Co4Ni2PdRh2 (Cm) was studied in ML-r²SCAN, quasi-harmonic to first order, where its mean linear thermal expansion coefficient at 300 K from r2SCAN equals 11.7 ppm/°C. Within ML-r²SCAN+rVV10 with HSE06 band edges, Mo vacancy in MoSeO (P-3m1) (remark: further charges may be stable) is found to have a transition level ε(0/−1) measured from the VBM of 0.44 eV. Within ML-r2SCAN meta-GGA, amorphous La49Ni43P8 (remark: a learned potential made the glass; the modulus is about 15% above a fully relaxed glass's) is found to have a modulus of elasticity of 41.1 GPa. A V_Na center in Na2W2S7 (P-1) was studied in ML-r²SCAN with HSE06 band edges (remark: further charges may be stable), where its transition level ε(0/−1) measured from the VBM equals 0.40 eV. Within ML-r2SCAN meta-GGA, BiHgO2Cl (C2/m) (remark: without LO-TO splitting) is found to have a highest optical phonon frequency at Γ of 570 1/cm. Within ML-RPBE, a (11-23)-oriented surface of YZr3SiO2 (R-3c) is found to have a sulfur adsorption energy calculated with the RPBE functional of -3.24 eV. Within ML-r²SCAN+rVV10, HfAgPt2 (P4/nmm) is found to have an enthalpy of formation of -0.82 eV per atom. Within ML-r²SCAN+rVV10, Rb6Li3Al3Sb2P4 (C222) is found to have a bulk modulus K of 26.9 GPa. BL HfTeS was studied in ML-r²SCAN+rVV10 (remark: this method failed a lab check), where its reversible work of separation per unit interface area equals 0.278 J/m2. CuZnGaS3 (C222) was studied in ML-r2SCAN meta-GGA (remark: without LO-TO splitting), where its highest optical phonon frequency at Γ equals 364 1/cm. the hexagonal CdSe(11-20)/cubic CeO2(111) interface was studied in ML-r²SCAN+rVV10 with HSE06 band edges, where its valence band lineup (film measured from the substrate) equals 1.76 eV. a film of orthorhombic Co2Si(001) on trigonal Sm2O2S(0001) was studied in ML-r²SCAN+rVV10 (remark: this method failed a lab check), where its work of separation (WoS) equals 1.45 J/m2. Within ML-r²SCAN+rVV10 with HSE06 band edges, a hexagonal MoN(10-10) contact to hexagonal AgAlO2(10-10) (remark: this method failed a lab check) is found to have a Schottky barrier to the conduction band of 0.64 eV. the Na(110)/MgSiN2(100) (β-NaFeO2 structure) interface was studied in ML-r²SCAN+rVV10 (remark: this method failed a lab check), where its interfacial cleavage energy equals 1.06 J/m2. Within ML-HSE06+SOC, In0.5Ga0.5As/In0.8125Ga0.1875As0.125P0.875 on In0.625Ga0.375As(001) (remark: this method failed a lab check) is found to have a valence band lineup (first layer measured from the second layer) of 0.30 eV. a film of TiB2 on SiGe(100) was studied in ML-r²SCAN with HSE06 band edges (remark: this method failed a lab check), where its Schottky barrier to the conduction band equals 0.62 eV. Within ML-r2SCAN meta-GGA, Sr4Cu3PdF16 (C2/c) (remark: without LO-TO splitting) is found to have a highest optical phonon frequency at Γ of 532 1/cm. Within ML-r²SCAN+rVV10 with HSE06 band edges, Pm-3m LuMg(110) on P212121 BeO2H2(101) (remark: this method failed a lab check) is found to have a Schottky barrier to the conduction band of 1.63 eV. Within an ML model of a dielectric-dependent hybrid+SOC, LaAl0.25Sc0.75O3/Ba0.5Sr0.5TiO3 on Ba0.5Pb0.5Hf0.75Sn0.25O3(001) (remark: this method failed a lab check) is found to have a conduction band lineup (second layer measured from the first layer) of -2.65 eV. Within ML-r²SCAN+rVV10, BL ThMn2Te2 (remark: this method failed a lab check) is found to have a reversible work of separation per unit interface area of 0.333 J/m2. AlAs/ZnS0.5Se0.5 on GaAs0.34P0.66(110) was studied in ML-HSE06+SOC (remark: this method failed a lab check), where its conduction band lineup (second layer measured from the first layer) equals 0.21 eV. Within ML-r2SCAN meta-GGA, Ca8La7Bi8AlSe32 (Cm) is found to have a shear modulus of elasticity of 21.6 GPa. Within ML-r²SCAN with HSE06 band edges, a film of WIr3 on Ge(111) (remark: this method failed a lab check) is found to have a Schottky barrier to the conduction band of 0.64 eV. Within ML-r²SCAN with HSE06 band edges, a film of V3Sb on GaN(000-1) (remark: this method failed a lab check) is found to have a Schottky barrier to the conduction band of 0.75 eV. Within ML-r²SCAN+rVV10 with HSE06 band edges, Pm-3n V3Sn(111) on I4mm BaSrTi2O6(110) [perovskite (100)] (remark: this method failed a lab check) is found to have a Schottky barrier to the conduction band of 0.20 eV. Within ML-r²SCAN with HSE06 band edges, W on Mo's site in Tm2MoO6 (P212121) (remark: further charges may be stable; 4f levels left out) is found to have a transition level ε(+1/0) measured from the VBM of 1.02 eV. the Ce(111)/MoC(10−11) (tungsten carbide structure) interface was studied in ML-r²SCAN+rVV10 (remark: this method failed a lab check), where its interfacial cleavage energy equals 3.43 J/m2. the cubic LiCl(100)/rhombohedral BaTiO3(11-20) interface was studied in ML-r²SCAN+rVV10 with HSE06 band edges, where its valence band lineup (film measured from the substrate) equals -0.22 eV. ZnGe2Sb2 (I4_1/amd) was studied in ML-r²SCAN+rVV10, where its shear modulus of elasticity equals 30.5 GPa. a film of GdSi2 on InAlP2(110) was studied in ML-r2SCAN meta-GGA, where its specific interfacial energy equals -0.29 J/m2. Within ML-r²SCAN+U, Al3Fe3Co2O12 (C2/c) is found to have an estimated band-gap energy of 1.88 eV. W7MoSe16 (R3) was studied in ML-r²SCAN+rVV10 (remark: without LO-TO splitting), where its highest optical phonon frequency at Γ equals 331 1/cm.